Estimates from a network trained on simulations for possibly hypothetical materials

Ag10Ge4O13 [P-1, #2], Sr_Ag center
functional: ML-HSE
remark: further charges may be stable
transition level above valence band (+1/0): 1.17 eV